Machine-learning estimates, not calculations

## SiC, -2 state of N(C) diffusing via V(C), 3C
ML-predicted HSE06 results
energy barrier for diffusion (excluding formation): 3.78 eV